We study LaBSO₆, whose ML-estimated dielectric constant is 8.5.

LiTaZnS₄ is characterized by a room-temperature ML-estimated dielectric constant of 14.1.